# Neural-network predictions

ML-DFT-PBEsol run on Sr3VSb3 (space group C2/m), (201) surface finished: work function = 2.92 eV
ML-r²SCAN with HSE06 band edges run on orthorhombic aluminum molybdate, aluminum self-interstitial (Al_i) (remark: further charges may be stable) finished: (1+/0) level relative to the valence band maximum = 4.22 eV